Estimates for ideal, clean interfaces

{"compound": "SrRuO3(010) [Pnma]/SrNbO3(100) [Pnma] junction", "method": "ML-r²SCAN+rVV10", "work of separation [J m-2]": 3.14}
{"compound": "PtSi(101) [Pnma]/NiB(111) [Cmcm] junction", "method": "ML-r²SCAN+rVV10", "work of separation [J m-2]": 2.46}
{"compound": "Sn(100) [I4_1/amd]/Nd2O3(0001) [P-3m1] junction", "method": "ML-r²SCAN+rVV10", "remark": "this method failed a lab check: work of separation", "work of separation [J m-2]": 0.64}
{"compound": "In(101)/α-silicon nitride-type Si3N4(10−10) interface", "method": "ML-r²SCAN+rVV10", "remark": "this method failed its lab check", "work of separation [J m-2]": 1.52}
{"compound": "W(100) [Im-3m]/MgCN2(01-12) [R-3m] junction", "method": "ML-r²SCAN+rVV10", "remark": "this method failed a lab check: work of separation", "work of separation [J m-2]": 2.12}
{"compound": "CoSn2(100) [I4/mcm]/SnS2(0001) [P-3m1] junction", "method": "ML-r²SCAN+rVV10", "remark": "this method failed a lab check: work of separation", "work of separation [J m-2]": 0.44}
{"compound": "SrHg(110) [Pm-3m]/LaCrO3(100) [Pnma] junction", "method": "ML-r²SCAN+rVV10", "remark": "this method failed a lab check: work of separation", "work of separation [J m-2]": 1.84}
{"compound": "ZrTe(10-11) [P-6m2]/NdAlO3(10-14) [R-3c] junction", "method": "ML-r²SCAN+rVV10", "remark": "this method failed a lab check: work of separation", "work of separation [J m-2]": 1.75}
{"compound": "Cu2WS4(001) [I-42m]/K2SiF6(110) [Fm-3m] junction", "method": "ML-r²SCAN+rVV10", "work of separation [J m-2]": 0.17}
{"compound": "Ti3InN(111) [Pm-3m]/Au(111) [Fm-3m] junction", "method": "ML-r²SCAN+rVV10", "work of separation [J m-2]": 3.56}
{"compound": "LaTe(100) [Fm-3m]/Tb(0001) [P6_3/mmc] junction", "method": "ML-r²SCAN+rVV10", "work of separation [J m-2]": 1.29}
{"compound": "Ti2AlN(0001) [P6_3/mmc]/Pb(100) [Fm-3m] junction", "method": "ML-r²SCAN+rVV10", "work of separation [J m-2]": 2.58}
{"compound": "VB(010) [Cmcm]/Mo3Si(100) [Pm-3n] junction", "method": "ML-r²SCAN+rVV10", "work of separation [J m-2]": 5.13}
{"compound": "IrGe(001) [Pnma]/Pd4S(110) [P-42_1c] junction", "method": "ML-r²SCAN+rVV10", "work of separation [J m-2]": 3.2}
{"compound": "Pnma TiB(101) on P42/mnm MgF2(100)", "method": "ML-r²SCAN+rVV10", "remark": "this method failed a lab check: work of separation", "work of separation [J m-2]": 1}
{"compound": "K(110) on TiAl-ended Ti3AlN(001) (antiperovskite structure)", "method": "ML-r²SCAN+rVV10", "remark": "this method has passed no lab check, and failed one on pairs that react", "work of separation [J m-2]": 0.8}
{"compound": "K2PdCl6(111) [Fm-3m]/SrF2(111) [Fm-3m] junction", "method": "ML-r²SCAN+rVV10", "work of separation [J m-2]": 0.42}
{"compound": "Pt3Ge2(001) [Pnma]/TiAl3(101) [I4/mmm] junction", "method": "ML-r²SCAN+rVV10", "work of separation [J m-2]": 2.88}
{"compound": "Rh(001)/MoSi-terminated Mo3Si(001) interface", "method": "ML-r²SCAN+rVV10", "remark": "this method has passed no lab check, and failed one on pairs that react", "work of separation [J m-2]": 5.08}
{"compound": "Lu(10-11) [P6_3/mmc]/AlSb(110) [F-43m] junction", "method": "ML-r²SCAN+rVV10", "remark": "this method failed a lab check: work of separation", "work of separation [J m-2]": 2.11}
{"compound": "P-3m1 AgScSe2(10-10) on Fdd2 PdF4(110)", "method": "ML-r²SCAN+rVV10", "work of separation [J m-2]": 1.84}
{"compound": "NbRu(110) [P4/mmm]/PtCoO2(11-20) [R-3m] junction", "method": "ML-r²SCAN+rVV10", "work of separation [J m-2]": 4.13}
{"compound": "Pm-3m BaSnO3(100) on Pnma BaCl2(100)", "method": "ML-r²SCAN+rVV10", "work of separation [J m-2]": 0.81}
{"compound": "Pnma GdScO3(110) on P2/c YTaO4(001)", "method": "ML-r²SCAN+rVV10", "work of separation [J m-2]": 2.17}
{"compound": "Os(0001) [P6_3/mmc]/Ni3N(0001) [P6_322] junction", "method": "ML-r²SCAN+rVV10", "work of separation [J m-2]": 5.73}
{"compound": "HfB2(10-11) [P6/mmm]/LaZn(111) [Pm-3m] junction", "method": "ML-r²SCAN+rVV10", "work of separation [J m-2]": 2.95}
{"compound": "Pnma Sb2Se3(100) on F-43m CdTe(110)", "method": "ML-r²SCAN+rVV10", "work of separation [J m-2]": 0.21}
{"compound": "P-6m2 WC(10-10) on R-3m PtCoO2(01-12)", "method": "ML-r²SCAN+rVV10", "work of separation [J m-2]": 3.02}
{"compound": "P-6m2 WN(10-10) on P-4m2 InGaAs2(001) [zincblende (100)]", "method": "ML-r²SCAN+rVV10", "remark": "this method failed a lab check: work of separation", "work of separation [J m-2]": 0.83}
{"compound": "I4/mcm Mo5Si3(110) on Cmcm SrSn(010)", "method": "ML-r²SCAN+rVV10", "work of separation [J m-2]": 1.54}
{"compound": "TaB(111) [Cmcm]/MoS2(0001) [P6_3/mmc] junction", "method": "ML-r²SCAN+rVV10", "remark": "this method failed a lab check: work of separation", "work of separation [J m-2]": 1}
{"compound": "RuAl(110) on HfSi(210) (FeB structure)", "method": "ML-r²SCAN+rVV10", "remark": "this method has passed no lab check, and failed one on pairs that react", "work of separation [J m-2]": 3.85}